Estimates for ideal, clean interfaces

cubic PtSn$_{2}$(111)/CsCl-type PrHg(100) by surrogate r2SCAN+rVV10 -> work of separation 2.32 J/m²
nickel monoaluminide (110) on a C-terminated Ti$_{3}$AlC(111) substrate by surrogate r2SCAN+rVV10 (remark: this method has passed no lab check, and failed one on pairs that react) -> work of separation 3.67 J/m²
fcc platinum(110)/tetragonal zirconium silicon sulfide (001) by surrogate r2SCAN+rVV10 -> work of separation 2.03 J/m²
orthorhombic magnesium heptaboride (011)/tetragonal magnesium hydride (110) by surrogate r2SCAN+rVV10 -> work of separation 2 J/m²